Estimated by a model fitted to DFT

ML-HSE06 gives W on the Hf site next to an interstitial C atom in monoclinic HfO<sub>2</sub> (P2<sub>1</sub>/c) an E<sub>b</sub> (neutral defects, > 0 is attractive) of 1.47 eV.